Task: estimate the ML-r2SCAN result for AgAu4In (space group C2/m).
Answer: L* 88.2

Task: estimate the ML-r2SCAN result for Pt₂ZrSi (space group Pnma, #62).
Answer: L* 76.9

Q: What does ML-r2SCAN give for AgCuSrY (space group F4̄3m, #216)?
A: The L* is 68.2.

Q: What does ML-r2SCAN give for PdNiIn₄ZnSc₂ (space group P4/mmm, #123)?
A: The L* is 78.5.